Estimated by a model fitted to DFT

Within ML-predicted hybrid DFT (HSE06), Y on Hf's site next to interstitial Na in HfO2 in Pca21 (remark: shallow levels aren't counted) is found to have an E(+/0) - E_VBM of 0.44 eV.